Calculated results with some random noise added

cubic GaAs, nitrogen replacing an arsenic atom paired with silicon replacing a gallium atom by approximate HSE06 → binding energy for E_F pinned at the conduction band's bottom 0.44 eV